# Surrogate-model predictions for known or invented materials (not first-principles results)

ML-r²SCAN run on orthorhombic lutetium disilicide in Cmcm, no. 63 finished: T_Debye = 382 K
ML-r2SCAN+rVV10 run on tetragonal AuInSe4Si in I-4, no. 82, T = 300 K finished: percentage share of four-phonon interactions in the scattering of heat-conducting phonons = 24.9